Estimates from a network trained on simulations for materials that may not exist:

Ba2ZrS4(001) (I4/mmm) covered by NiSi2(111) (Fm-3m) was studied in ML-r2SCAN+rVV10 (remark: this method failed a lab check), where its work per unit area to separate the interface into two free surfaces equals 0.8 J m⁻².

Within ML-r2SCAN+rVV10, Pm-3m KZnF3(100) on F-43m GaSb(100), fit 4 (remark: this method failed a lab check) is found to have a work per unit area to separate the interface into two free surfaces of 0.8 J m⁻².

TlInTe2(100) (I4/mcm) covered by MnS(100) (Fm-3m) was studied in ML-r2SCAN+rVV10 (remark: this method failed a lab check), where its work per unit area to separate the interface into two free surfaces equals 0.3 J m⁻².

MoTe2(0001) (P63/mmc) covered by NaI(100) (Fm-3m) was studied in ML-r2SCAN+rVV10 (remark: this method failed a lab check), where its work per unit area to separate the interface into two free surfaces equals 0.2 J m⁻².

Within ML-r2SCAN+rVV10, HfSe2(111) (Fm-3m) covered by Pt(111) (Fm-3m) (remark: this method failed a lab check) is found to have a work per unit area to separate the interface into two free surfaces of 1.5 J m⁻².

InSb(111)A (F-43m) covered by Zr(10-10) (P63/mmc) was studied in ML-r2SCAN+rVV10 (remark: this method failed a lab check), where its work per unit area to separate the interface into two free surfaces equals 2.6 J m⁻².

Within ML-r2SCAN+rVV10, Cm AlGa3N4(010) [wurtzite (11-20)] on Ibam SiS2(110), fit 3 (remark: this method failed a lab check) is found to have a work per unit area to separate the interface into two free surfaces of 0.3 J m⁻².

Cu2ZnGeSe4(101) (I-42m) covered by WS2(0001) (P63/mmc) was studied in ML-r2SCAN+rVV10 (remark: this method failed a lab check), where its work per unit area to separate the interface into two free surfaces equals 0.2 J m⁻².

Within ML-r2SCAN+rVV10, Fd-3m MgCu2(110) on Pbam Ca2SnO4(101) (remark: this method failed a lab check) is found to have a work per unit area to separate the interface into two free surfaces of 1.7 J m⁻².

Within ML-r2SCAN+rVV10, Fm-3m Co2MnSi(211) on Amm2 BaTiO3(010) (remark: this method failed a lab check) is found to have a work per unit area to separate the interface into two free surfaces of 1.5 J m⁻².

InPO4(112) (Cmcm) covered by Ag2GeO3(001) (P212121) was studied in ML-r2SCAN+rVV10 (remark: this method failed a lab check), where its work per unit area to separate the interface into two free surfaces equals 1.4 J m⁻².

Within ML-r2SCAN+rVV10, NaAlO2(10-10) (P63/mmc) covered by PrH2(110) (Fm-3m) (remark: this method failed a lab check) is found to have a work per unit area to separate the interface into two free surfaces of 0.7 J m⁻².

PdGa(110) (P213) covered by NdMg2(111) (Fd-3m), lattice match 3 was studied in ML-r2SCAN+rVV10 (remark: this method failed a lab check), where its work per unit area to separate the interface into two free surfaces equals 2.7 J m⁻².

NdBO3(011) (Pnma) covered by Te2O5(100) (P21) was studied in ML-r2SCAN+rVV10 (remark: this method failed a lab check), where its work per unit area to separate the interface into two free surfaces equals 1.1 J m⁻².

Ni(110) (Fd-3m) covered by InNbO4(110) (P2/c) was studied in ML-r2SCAN+rVV10 (remark: this method failed a lab check), where its work per unit area to separate the interface into two free surfaces equals 2.1 J m⁻².

Within ML-r2SCAN+rVV10, Pm-3m LaCd(111) on C2/c BiVO4(010) (remark: this method failed a lab check) is found to have a work per unit area to separate the interface into two free surfaces of 2.4 J m⁻².

Within ML-r2SCAN+rVV10, Cmc21 WP2(010) on Fm-3m CdF2(110), fit 3 (remark: this method failed a lab check) is found to have a work per unit area to separate the interface into two free surfaces of 0.7 J m⁻².

Sn(110) (Fd-3m) covered by Bi2OS2(001) (P4/nmm), lattice match 2 was studied in ML-r2SCAN+rVV10 (remark: this method failed a lab check), where its work per unit area to separate the interface into two free surfaces equals 0.4 J m⁻².

Within ML-r2SCAN+rVV10, SiO2(10-11) (P3221) covered by TeO2(101) (P41212), lattice match 2 (remark: this method failed a lab check) is found to have a work per unit area to separate the interface into two free surfaces of 2.3 J m⁻².

C2/m AlNbO4(001) on R-3 CaMgC2O6(10-11) was studied in ML-r2SCAN+rVV10 (remark: this method failed a lab check), where its work per unit area to separate the interface into two free surfaces equals 0.8 J m⁻².

MgGeAs2(100) (I-42d) covered by SiO2(001) (P41212) was studied in ML-r2SCAN+rVV10 (remark: this method failed a lab check), where its work per unit area to separate the interface into two free surfaces equals 1.7 J m⁻².

Within ML-r2SCAN+rVV10, SrAu2O4(110) (I41/a) covered by Rh2P(110) (Fm-3m) (remark: this method failed a lab check) is found to have a work per unit area to separate the interface into two free surfaces of 2.5 J m⁻².

Within ML-r2SCAN+rVV10, AuSn(0001) (P63/mmc) covered by Pt3Si(10-1) (C2/m) (remark: this method failed a lab check) is found to have a work per unit area to separate the interface into two free surfaces of 2.4 J m⁻².

SrTiO3(110) (Pm-3m) covered by Pd(100) (Fm-3m) was studied in ML-r2SCAN+rVV10 (remark: this method failed a lab check), where its work per unit area to separate the interface into two free surfaces equals 1.3 J m⁻².

Within ML-r2SCAN+rVV10, BaTiO3(110) (P4mm) covered by Fe(110) (Im-3m) (remark: this method failed a lab check) is found to have a work per unit area to separate the interface into two free surfaces of 1.7 J m⁻².

Ac2O3(0001) (P-3m1) covered by ScN(100) (Fm-3m) was studied in ML-r2SCAN+rVV10 (remark: this method failed a lab check), where its work per unit area to separate the interface into two free surfaces equals 1.1 J m⁻².

Within ML-r2SCAN+rVV10, TiH2(101) (I4/mmm) covered by BaMg2Bi2(0001) (P-3m1), lattice match 2 (remark: this method failed a lab check) is found to have a work per unit area to separate the interface into two free surfaces of 1.0 J m⁻².

Within ML-r2SCAN+rVV10, P213 PtAl(100) on Pnma BiCuS2(001) (remark: this method failed a lab check) is found to have a work per unit area to separate the interface into two free surfaces of 1.1 J m⁻².

Mo3B2(100) (P4/mbm) covered by TiS3(001) (P21/m) was studied in ML-r2SCAN+rVV10 (remark: this method failed a lab check), where its work per unit area to separate the interface into two free surfaces equals 3.0 J m⁻².

Within ML-r2SCAN+rVV10, HfS3(001) (P21/m) covered by GaP(110) (F-43m) (remark: this method failed a lab check) is found to have a work per unit area to separate the interface into two free surfaces of 0.2 J m⁻².

TaC(100) (Fm-3m) covered by PrHg(110) (Pm-3m) was studied in ML-r2SCAN+rVV10 (remark: this method failed a lab check), where its work per unit area to separate the interface into two free surfaces equals 1.9 J m⁻².

Within ML-r2SCAN+rVV10, FeCo(110) (Pm-3m) covered by Ta2Ni(110) (I4/mcm) (remark: this method failed a lab check) is found to have a work per unit area to separate the interface into two free surfaces of 4.9 J m⁻².